The (001) surface of SrAu2Al4 in Pnma was studied in ML-r²SCAN, where its γ_surf equals 1.01 J/m^2.
Within ML-r²SCAN, CdSe (10-12) in P3221 is found to have a γ_surf of 0.32 J/m^2.
Fe3Co (111) in Cmme was studied in ML-r²SCAN, where its γ_surf equals 2.78 J/m^2.
Within ML-r2SCAN+rVV10, WAl15Sb12As4 (-211) in P1 is found to have a γ_surf of 0.79 J/m^2.
Na3GdBr6 (10-2) in P21/c was studied in ML-r2SCAN+rVV10, where its γ_surf equals 0.27 J/m^2.
The (100) surface of NaGaS2 in I-42d was studied in ML-r2SCAN+rVV10, where its γ_surf equals 0.68 J/m^2.
ordered Ba1.2Sr0.8Cu2Ag3 (130) in Ibam was studied in ML-r²SCAN, where its γ_surf equals 0.63 J/m^2.
Within ML-r2SCAN+rVV10, ordered Cs1.5Na0.5ZnCl4 (10-10) in P-3m1 is found to have a γ_surf of 0.23 J/m^2.